Values estimated by a neural network for real and hypothetical materials (not first-principles results)

ML-r2SCAN run on Cu5Ni38Pd2Pt9 (C2/m) finished: cohesive energy with spin-orbit coupling = 4.6 eV/atom
ML-r2SCAN run on SrZn2As2 (I4/mmm, No. 139) finished: birefringence = 0.28